orthorhombic RhAl3N4 (space group Pmn2_1), neutral aluminum vacancy (VAl), Al-rich growth conditions | ML-r2SCAN meta-GGA | defect formation energy: 7.28 eV
tetragonal SrNi4Pt8 (space group I4/mmm), neutral platinum vacancy (VPt), Pt-rich growth conditions | ML-r2SCAN meta-GGA | defect formation energy: 1.03 eV
trigonal CsZr2As3 (space group P-3m1), neutral zirconium vacancy (VZr), Zr-rich growth conditions | ML-r2SCAN meta-GGA | defect formation energy: 4.99 eV
monoclinic Sr2NbN3 (space group C2/c), neutral nitrogen vacancy (VN), N-rich growth conditions | ML-r2SCAN meta-GGA | defect formation energy: 3.53 eV